Estimated by a model fitted to DFT

When P63/mmc Re(10-11) on Fm-3m CdF2(111) is calculated with ML-predicted r2SCAN+rVV10 (remark: this method failed a lab check: work of separation), the work of separation is 1.31 J/m². When SnO<sub>2</sub>(110) [P4<sub>2</sub>/mnm] covered by NbGe<sub>2</sub>(10-10) [P6<sub>2</sub>22] is calculated with ML-predicted r2SCAN+rVV10 (remark: this method failed a lab check: work of separation), the work of separation is 2.04 J/m². When Cmcm Hf3AlN(001) on P6/mmm YCu5(0001) is calculated with ML-predicted r2SCAN+rVV10, the work of separation is 3.13 J/m². When CaGe<sub>2</sub>O<sub>5</sub>(100) [P-1] covered by SnO(001) [P4/nmm] is calculated with ML-predicted r2SCAN+rVV10, the work of separation is 0.41 J/m². When R-3 SbI3(0001) on R-3m RbSmS2(0001) is calculated with ML-predicted r2SCAN+rVV10, the work of separation is 0.25 J/m². When YSe(100) [Fm-3m] covered by TiH<sub>2</sub>(112) [I4/mmm] is calculated with ML-predicted r2SCAN+rVV10, the work of separation is 1.11 J/m². We ran ML-predicted r2SCAN+rVV10 on VTc(111) [Pm-3m] covered by B<sub>13</sub>C<sub>2</sub>(0001) [R-3m] and found that its work of separation is 4.3 J/m². When V(100) [Im-3m] covered by LaRh<sub>2</sub>(110) [Fd-3m] is calculated with ML-predicted r2SCAN+rVV10, the work of separation is 4.49 J/m². We ran ML-predicted r2SCAN+rVV10 on I-42d CuInSe2(101) on P-3m1 MgBr2(0001) and found that its work of separation is 0.16 J/m². When Im-3m Na(100) on P4/nmm ZrSiSe(001) is calculated with ML-predicted r2SCAN+rVV10, the work of separation is 0.8 J/m². We ran ML-predicted r2SCAN+rVV10 on Pd(110) [Fm-3m] covered by AlB<sub>2</sub>(10-12) [P6/mmm] and found that its work of separation is 4.56 J/m². We ran ML-predicted r2SCAN+rVV10 on Mo<sub>2</sub>C(010) [Pbcn] covered by Pt<sub>3</sub>Si(110) [C2/m] and found that its work of separation is 4.29 J/m².